# Output of a DFT surrogate for materials that may not exist

ML-r2SCAN+U+rVV10 predicts that Ag3In3Cr2VBr18 in R-3m, #166 has a hole effective mass m_h* of 5.2 m_e.

ML-DFT (r2SCAN) gives a neutral missing C atom (v_C) in TaHfC2 in P4/mmm, #123 (at the C-rich extreme) an E_f of 0.96 eV.

ML-DFT (r2SCAN) gives KMg2BO3Cl2 in R32, #155 an ε_∞ of 2.25.

ML-r2SCAN+rVV10 gives a Mg (0001)/Ga2O3 (11−20) (corundum type) stack (remark: this method failed a lab check) a work of separation of 1.85 J/m2.